Estimated by a model fitted to DFT

- baddeleyite (ZrO2), I_O–La_Zr pair: ML-predicted HSE06 binding energy (positive if they attract) (I_O(+3) + La_Zr(+1) → I_O–La_Zr(+4)) 1.06 eV
- 4H-SiC (space group P63mc), F on C's site next to interstitial Cl: ML-HSE06 binding energy (positive if they attract) (F_C(+1) + Cl_i(+1) → F_C–Cl_i(+2)) 2.21 eV
- zinc-blende SiGe, Ag_Si–P_Ge pair, an ordered alloy: ML-estimated HSE06 (remark: shallow levels aren't counted) transition level above valence band (+1/0) 0.03 eV
- monoclinic HfO2, As_O–Vac_Hf pair: ML-HSE06 binding energy (positive if they attract) (As_O(+5) + v_Hf(0) → As_O–v_Hf(+5)) 6.92 eV
- alpha-quartz SiO2 (space group P3221), B on Si's site next to Na on Si's site: surrogate HSE06 binding energy (positive if they attract) (Fermi level at mid-gap) 0.15 eV
- bixbyite In2O3 (space group Ia-3), B on In's site next to Zn on In's site: ML-estimated HSE06 (remark: shallow levels aren't counted) transition level below conduction band (+2/+1) 2.24 eV
- zircon-type ZrSiO4 (space group #141), Se interstitial migration, neutral: ML-predicted r2SCAN migration barrier 0.41 eV
- diamond cubic Si (space group #227), C_i–Cu_i pair: ML-HSE06 (remark: shallow levels aren't counted) transition level above valence band (0/-1) 0.8 eV